Predictions of a model fitted to DFT for known or invented materials.

Calculations on W₂TaNaGe₆N₁₂ (P6̄2m) with ML-r²SCAN yield a rigidity modulus of 57 GPa.

With ML-r²SCAN, we obtain for FeCs₈Al₈F₃₁ (P1̄) a rigidity modulus of 20.2 GPa.